Properties predicted by machine learning for known or invented materials (not calculations).

ML-BEEF-vdW, on RPBE's structures gives the (0001) surface of Ni4Ga3Ge (P-3m1) a BEEF-vdW adsorption energy of OH of -0.17 eV. ML-RPBE gives a (110)-oriented surface of ZnK2Si2O6 (C222_1) a chlorine adsorption energy calculated with the RPBE functional of 0.23 eV. ML-RPBE gives the (111) surface of Mg4AuHg3 (P4/mmm) a hydrogen adsorption energy calculated with the RPBE functional of 0.18 eV. an ML model of the study of adsorption in HSE06+D4 (starting from r2SCAN's structures) gives a (01-15)-oriented surface of Pt6PdSr3B2 (R-3m) an energy of adsorption of CO from the D4-corrected HSE06 hybrid functional of -2.21 eV.